ML estimates for real and hypothetical materials:

ML-HSE run on Bi2Ga4O9 in C2221, No. 20, point defect N_O (remark: further charges may be stable) finished: acceptor level (0/-) above Ev = 1.3 eV
ML-r²SCAN+rVV10 with HSE06 band edges run on Ag2MgSiTe4 in I-42m, No. 121, point defect Ag_Mg (remark: further charges may be stable) finished: acceptor level (0/-) above Ev = 0.1 eV
ML-HSE run on ZnCoO3 in P6322, Th on Zn's site (remark: further charges may be stable) finished: acceptor level (0/-) above Ev = 2.4 eV
ML-r²SCAN+rVV10 with HSE06 band edges run on Ag2ZnGeTe2S2 in C2, No. 5, point defect Al_Ge (remark: further charges may be stable) finished: acceptor level (0/-) above Ev = 0.0 eV
ML-r²SCAN with HSE06 band edges run on Zn2Ge2As3P in C2, No. 5, point defect N_P (remark: further charges may be stable) finished: acceptor level (0/-) above Ev = 1.2 eV
ML-DD-RSH-CAM run on SrCaGe in Pnma, No. 62, point defect Li_Sr (remark: further charges may be stable) finished: acceptor level (0/-) above Ev = 0.0 eV
ML-r²SCAN+rVV10 with HSE06 band edges run on ordered Ga0.5Al0.5Sb in I-42d, No. 122, point defect C_Sb (remark: further charges may be stable) finished: acceptor level (0/-) above Ev = 0.0 eV
ML-r²SCAN with HSE06 band edges run on Sr2Mn2P3 in C2/m, No. 12, point defect Vac_P (remark: further charges may be stable) finished: acceptor level (0/-) above Ev = 0.9 eV